These calculated values have been blurred a little, so none is exact

A nitrogen–sodium defect pair (N_O–Na_i) in alpha-quartz silicon dioxide was studied in approximate HSE06 hybrid DFT, where its transition level above valence band (+1/0) equals 2.55 eV.
Within approximate HSE06 hybrid DFT, interstitial lithium diffusion in θ-aluminium oxide (charge state +1) is found to have a migration barrier (along [0 1 0]) of 0.48 eV.
A scandium–titanium defect pair (Sc_Al–Ti_Al) in aluminum nitride was studied in approximate HSE06 hybrid DFT, where its transition level above valence band (+1/0) equals 3.86 eV.
Within approximate r2SCAN meta-GGA, vacancy-assisted diffusion of substitutional gallium on silicon sites in 4H-silicon carbide (charge state -1, unpaired electrons: 2) is found to have a migration barrier (within the (0 0 1) plane) of 5.15 eV.
Within approximate HSE06 hybrid DFT, As on Si's site next to P on Ge's site in zinc-blende SiGe [F-43m] (an ordered alloy) (remark: As_Si–P_Ge can rearrange into a lower defect) is found to have a binding energy (positive if they attract) (As_Si(+1) + P_Ge(+1) + e⁻ → As_Si–P_Ge(+1)) of 0.23 eV.
An indium–copper defect pair (In_Hf–Cu_i) in m-hafnium dioxide was studied in approximate HSE06 hybrid DFT, where its binding energy (positive if they attract) (between neutral defects) equals 4.6 eV.
Within approximate HSE06 hybrid DFT, a germanium–hydrogen defect pair (Ge_Y–H_i) in cubic yttrium(III) oxide is found to have a binding energy (positive if they attract) (Ge_Y(+1) + H_i(+1) → Ge_Y–H_i(+2)) of 0.4 eV.
Be on Ga's site next to Li on Ga's site in beta-Ga2O3 [C2/m] was studied in approximate HSE06 hybrid DFT, where its binding energy (positive if they attract) (Be_Ga(0) + Li_Ga(0) → Be_Ga–Li_Ga(0)) equals 0.69 eV.
An aluminum–nitrogen defect pair (Al_Hf–N_O) in HZO [Pc] (an ordered alloy) was studied in approximate HSE06 hybrid DFT, where its binding energy (positive if they attract) (Al_Hf(-1) + N_O(+2) → Al_Hf–N_O(+1)) equals 1.6 eV.
Within approximate r2SCAN meta-GGA, interstitial aluminum diffusion in diamond-cubic carbon (charge state +1) is found to have a migration barrier (in all three dimensions) of 0.54 eV.
Within approximate HSE06 hybrid DFT, an aluminum–nitrogen defect pair (Al_Ga–N_O) in IGZO [P2/m] (an ordered alloy) (remark: Al_Ga–N_O(+5) may not be converged; Al_Ga–N_O(+4) has rearranged away from the named sites; Al_Ga–N_O(+4) may not be converged) is found to have a transition level above valence band (+5/+4) of 0.2 eV.
An aluminum–gold defect pair (Al_Si–Au_Si) in silicon was studied in approximate HSE06 hybrid DFT, where its binding energy (positive if they attract) (Al_Si(-1) + Au_Si(0) → Al_Si–Au_Si(-1)) equals 0.79 eV.
An aluminum–vacancy defect pair (Al_Ge–V_O) in hexagonal germanium oxide was studied in approximate HSE06 hybrid DFT, where its binding energy (positive if they attract) (Al_Ge(-1) + v_O(+1) → Al_Ge–v_O(0)) equals 1.54 eV.
Within approximate HSE06 hybrid DFT, a sodium–sodium defect pair (Na_Cd–Na_Cd) in cadmium telluride is found to have a binding energy (positive if they attract) (Fermi level at mid-gap) of -0.52 eV.
Within approximate HSE06 hybrid DFT, a nitrogen–sodium defect pair (N_O–Na_Cu) in cuprite dicopper oxide is found to have a transition level above valence band (0/-1) of 0.83 eV.
Within approximate HSE06 hybrid DFT, an aluminum–vacancy defect pair (Al_Zn–V_Zn) in zinc(II) selenide is found to have a binding energy (positive if they attract) (between neutral defects) of 2.27 eV.
A silicon–vacancy defect pair (Si_Hf–V_Hf) in zircon-type hafnium orthosilicate was studied in approximate HSE06 hybrid DFT (remark: the host may rearrange around Si_Hf–v_Hf(+3); the host may rearrange around v_Hf(+2)), where its binding energy (positive if they attract) (Si_Hf(+1) + v_Hf(+2) → Si_Hf–v_Hf(+3)) equals 1.67 eV.
A silver–silicon defect pair (Ag_Zn–Si_Zn) in zinc(II) oxide was studied in approximate HSE06 hybrid DFT, where its binding energy (positive if they attract) (Ag_Zn(0) + Si_Zn(+2) → Ag_Zn–Si_Zn(+2)) equals 0.4 eV.
Interstitial chlorine diffusion in garnet Y3Al5O12 (charge state +1) was studied in approximate r2SCAN meta-GGA, where its migration barrier (in all three dimensions) equals 1.59 eV.
A zirconium–vacancy defect pair (Zr_Sc–V_Sc) in bixbyite scandium(III) oxide was studied in approximate HSE06 hybrid DFT (remark: the host may rearrange around Zr_Sc–v_Sc(+2); the host may rearrange around Zr_Sc–v_Sc(+1)), where its transition level above valence band (+2/+1) equals 0.9 eV.
A fluorine–titanium defect pair (F_S–Ti_Mo) in 2H-molybdenum(IV) sulfide [P63/mmc] was studied in approximate HSE06 hybrid DFT, where its binding energy (positive if they attract) (Fermi level at the valence band's top) equals 0.97 eV.
Within approximate HSE06 hybrid DFT, a silicon–hydrogen defect pair (Si_Al–H_i) in aluminum arsenide is found to have a binding energy (positive if they attract) (between neutral defects) of 2.33 eV.
Within approximate HSE06 hybrid DFT, an aluminum–hafnium defect pair (Al_La–Hf_La) in hexagonal lanthanum(III) oxide [P-3m1] (remark: a level of Hf_La(0) may be missing) is found to have a binding energy (positive if they attract) (Al_La(-1) + Hf_La(0) → Al_La–Hf_La(-1)) of 0.28 eV.
A magnesium–phosphorus defect pair (Mg_Ga–P_N) in gallium(III) nitride was studied in approximate HSE06 hybrid DFT (remark: Mg_Ga–P_N(+5) may not be converged; Mg_Ga–P_N can rearrange into a lower defect), where its binding energy (positive if they attract) (Mg_Ga(0) + P_N(+1) + 4 h⁺ → Mg_Ga–P_N(+5)) equals 3.72 eV.
Within approximate HSE06 hybrid DFT, a magnesium–oxygen defect pair (Mg_In–O_P) in indium(III) phosphide is found to have a binding energy (positive if they attract) (Fermi level at the valence band's top) of 0.44 eV.
Within approximate r2SCAN meta-GGA, vacancy-assisted diffusion of substitutional ruthenium on titanium sites in C54 titanium disilicide is found to have a migration barrier (along [0 1 1]) of 4.72 eV.
A fluorine–gallium defect pair (F_O–Ga_Zr) in m-zirconium oxide was studied in approximate HSE06 hybrid DFT, where its transition level above valence band (+1/0) equals 0.35 eV.
A fluorine–hydrogen defect pair (F_O–H_i) in tetragonal stannous oxide was studied in approximate HSE06 hybrid DFT, where its transition level above valence band (+2/0) equals 0.64 eV.